Estimates, from a fitted model

Each compound, then its ML-estimated heat of formation [eV atom⁻¹]
Mg4AlSiO4F7 = -3.62
TlSe2 (Pnma, no. 62) = -0.20
Bi2Mo4O15 = -1.79
ZrHf2Zn3O9 = -2.99
Ca6PtO8 = -2.81
SSn5O8 = -1.76
Gd2.52Sc1.48S6 = -2.29
Al2NiS4 (Fd-3m, no. 227) = -1.14
GdHoO3 = -3.86
Sm2Os2O2 = -1.82
Na2SnF6 (sodium hexafluorostannate(IV)) = -2.92
Mg5Pb3 = -0.14
ZrS0.027Se0.873 (P-6m2, no. 187) = -1.48
Tl3H2 = 0.17
SrH4SO6 = -1.75
EuCd3 = -0.32